Estimates, from a fitted model

For each compound: ML-estimated mean atomic volume [Å³/atom]; ML-estimated highest phonon frequency [cm^-1]; ML-estimated Debye temperature [kelvin]; ML-estimated heat conductivity [W m⁻¹ K⁻¹]; ML-estimated formation enthalpy [eV/atom]
YLiSe2 23.3 260 270 2.56 -1.93
VLi2Sb2O8 10.99 860 500 2.51 -2.05
LiHoI4O12 14.81 840 250 1.04 -1.03
Ag2GaSmP4O14 12.86 1200 410 1.28 -2.42
YbBaSe3 28.0 210 190 0.86 -1.95
AgV 15.48 260 310 31.4 0.17
SnNaTbS4 24.9 360 230 1.39 -1.39
Li2H2CoP2O6 10.97 1900 450 2.25 -1.98
Sr3I2O4 22.0 650 220 1.71 -2.41
CaTe2H2S8 22.6 1200 210 1.00 -0.36
Bi6Sr6S17 25.7 290 220 0.80 -1.15
P21/c H12SiSn4O3 14.34 2500 210 1.74 -0.38
Cs3ZnCuH6C5O 16.40 2800 200 1.05 -0.31
Sn2ZnSr2Se6O 27.2 510 200 0.73 -1.29
monoclinic Mo2F8O (P2/c, no. 13) 14.79 940 240 1.37 -2.45
Yb3PbSe 28.7 160 180 0.99 -1.22